Sc2Co3Cu (R-3m)
functional: ML-r²SCAN
intraband plasma frequency: 3.77 eV

TiNiPt2 (I4/mmm)
functional: ML-r²SCAN
intraband plasma frequency: 4.26 eV

Fe$_4$LaB$_4$ (P4$_2$/n)
functional: ML-r²SCAN
intraband plasma frequency: 1.08 eV

GaHfRu$_2$ (P4/mmm)
functional: ML-r²SCAN
intraband plasma frequency: 4.97 eV

Sr2RhPdN (P4/mmm)
functional: ML-r²SCAN
intraband plasma frequency: 3.89 eV

Co3SnN (Pm-3m)
functional: ML-r²SCAN
intraband plasma frequency: 2.72 eV

K3Pb2CeSe6 (C2/m)
functional: ML-r2SCAN+rVV10
intraband plasma frequency: 0.94 eV

Zr$_3$Ti$_2$P$_2$Te$_4$ (R$\bar{3}$m)
functional: ML-r2SCAN+rVV10
intraband plasma frequency: 2.27 eV

CoRh$_2$Sn (Fm$\bar{3}$m)
functional: ML-r²SCAN
intraband plasma frequency: 4.50 eV

AlAsTe$_2$ (R$\bar{3}$m)
functional: ML-r2SCAN+rVV10
intraband plasma frequency: 1.49 eV

Au$_2$Ga$_9$Zn$_2$Mn$_6$MgY (P$\bar{3}$m1)
functional: ML-r²SCAN
intraband plasma frequency: 3.46 eV

Cu$_2$SrSb$_2$ (C2/m)
functional: ML-r²SCAN
intraband plasma frequency: 3.31 eV

Ga$_3$In$_2$Ba$_{11}$As$_5$N (P1)
functional: ML-r2SCAN+rVV10
intraband plasma frequency: 0.99 eV

Zn$_7$Ir$_3$ (C2/m)
functional: ML-r²SCAN
intraband plasma frequency: 4.69 eV

Hf2RePt (Fm-3m)
functional: ML-r²SCAN
intraband plasma frequency: 5.23 eV

Bi$_6$Ag$_6$Sc (P6/mmm)
functional: ML-r²SCAN
intraband plasma frequency: 4.08 eV

Zr2NiPdMn2In2 (P-4m2)
functional: ML-r²SCAN
intraband plasma frequency: 2.90 eV

Fe$_2$NiV (P4/mmm)
functional: ML-r²SCAN
intraband plasma frequency: 4.63 eV

Mo$_3$Zn$_5$Ca$_2$ (Ibam)
functional: ML-r²SCAN
intraband plasma frequency: 2.75 eV

In$_7$Pd$_2$Sr$_3$ (R$\bar{3}$m)
functional: ML-r²SCAN
intraband plasma frequency: 4.59 eV

Chevrel phase Mo$_6$ErS$_8$
functional: ML-r²SCAN
intraband plasma frequency: 1.51 eV

Ga$_3$IrLa$_4$ (I4/mmm)
functional: ML-r²SCAN
intraband plasma frequency: 3.25 eV

Fe$_5$Rh$_2$Ba$_5$ (C2/m)
functional: ML-r²SCAN
intraband plasma frequency: 1.58 eV

ZnPt$_9$Cr$_2$ (P4/mmm)
functional: ML-r²SCAN
intraband plasma frequency: 4.20 eV

Ta6W3Mo (P21/m)
functional: ML-r²SCAN
intraband plasma frequency: 5.54 eV

Hf2TcFe2 (Pmmn)
functional: ML-r²SCAN
intraband plasma frequency: 2.96 eV

Sr2Mg5Pd3Rh (Cmme)
functional: ML-r²SCAN
intraband plasma frequency: 3.65 eV

BaNiAlSi2 (R3m)
functional: ML-r²SCAN
intraband plasma frequency: 3.97 eV

Li$_2$Fe$_2$Ca$_3$P$_4$ (P$\bar{3}$m1)
functional: ML-r²SCAN
intraband plasma frequency: 0.78 eV

FeCu$_3$S$_4$ (P$\bar{4}$3m)
functional: ML-r²SCAN
intraband plasma frequency: 1.88 eV

Ni$_9$Pt$_2$Mg (I4/mmm)
functional: ML-r²SCAN
intraband plasma frequency: 4.94 eV

Rh$_4$Ga$_{12}$Al$_2$Be$_3$Y$_6$ (C2/m)
functional: ML-r²SCAN
intraband plasma frequency: 3.10 eV